Estimated by a model fitted to DFT

estimated DFT-HSE06 gives the Mn-O pair (Mn<sub>i</sub>–O<sub>i</sub>) in monoclinic HfO<sub>2</sub> in P2<sub>1</sub>/c, no. 14 (remark: shallow levels aren't counted) a charge-state transition level (+/0) referenced to the VBM of 2.43 eV.